Properties predicted by machine learning for materials that may not exist.

With ML-r2SCAN, we obtain for rhombohedral ordered Cs2Na1.5Li1.5NpO6 (#146) a r2SCAN gap without the coupling of 1.32 eV. Calculations on orthorhombic RuMg2Na2H8 (#55) with ML-r2SCAN yield a total infrared intensity of 11299 km/mol.